Crystal, Space group, Method, Interband ε2 (3 eV)
Cr12W2S, P6_3/mmc, ML-DFT (r2SCAN), 26
TiAgCu2Si4, P4mm, ML-DFT (r2SCAN), 18
HfTa10Si2Sb4Ru3Rh, C2/m, ML-DFT (r2SCAN), 19
YPd2Ge2, P4/nmm, ML-DFT (r2SCAN), 8
Zr2Rh3Cu, P-3m1, ML-DFT (r2SCAN), 20
YCu4In6, I-42m, ML-DFT (r2SCAN), 14
Ca3Tb2Zn15Ir6, P4/mmm, ML-DFT (r2SCAN), 12
Mg5Sr5Al2, C2/m, ML-DFT (r2SCAN), 5.9